# A fitted model's guesses for real and hypothetical materials (not simulated directly)

We ran ML-r2SCAN+rVV10 on Cu3Au(111) on In2O3(01−12) (corundum structure) (remark: this method failed a lab check) and found that its work of separation is 1.58 J m-2.

When a Ru(0001) coating on FeB-type HfSi(210) is calculated with ML-r2SCAN+rVV10 (remark: this method failed a lab check), the work of separation is 4.37 J m-2.

When Y(0001) on La-ended La2SiO5(010) (X1 oxyorthosilicate structure) is calculated with ML-r2SCAN+rVV10 (remark: this method failed a lab check), the work of separation is 1.51 J m-2.

We ran ML-r2SCAN+rVV10 on a Rh(001) coating on SiC(110) (zinc blende type) (remark: this method failed a lab check) and found that its work of separation is 4.30 J m-2.

When an Au(111) coating on anti-rutile-type Ti2N(101) is calculated with ML-r2SCAN+rVV10 (remark: this method failed a lab check), the work of separation is 3.07 J m-2.

When a NiAl(110) coating on C49-type HfSi2(101) is calculated with ML-r2SCAN+rVV10 (remark: this method failed a lab check), the work of separation is 2.72 J m-2.

We ran ML-r2SCAN+rVV10 on Al3Sc(111) on ReB2(10−10) (rhenium diboride structure) (remark: this method failed a lab check) and found that its work of separation is 4.02 J m-2.

We ran ML-r2SCAN+rVV10 on Al(001) on ZrO2(001) (baddeleyite structure) (remark: this method failed a lab check) and found that its work of separation is 1.29 J m-2.

When Tl(0001) on NbO(110) (niobium monoxide structure) is calculated with ML-r2SCAN+rVV10 (remark: this method failed a lab check), the work of separation is 1.67 J m-2.

When a W(110) coating on rhenium diboride-type ReB2(10−10) is calculated with ML-r2SCAN+rVV10 (remark: this method failed a lab check), the work of separation is 5.77 J m-2.

We ran ML-r2SCAN+rVV10 on an Au(111) coating on B-type pentoxide-type Nb2O5(110) (remark: this method failed a lab check) and found that its work of separation is 0.68 J m-2.

When Pt3Sn(111) on ZrN(001) (rock salt structure) is calculated with ML-r2SCAN+rVV10 (remark: this method failed a lab check), the work of separation is 3.03 J m-2.